Surrogate-model predictions

[estimated r2SCAN+rVV10] LiI(100) [Fm-3m]/SrS(100) [Fm-3m]: work of separation = 0.66 J m⁻²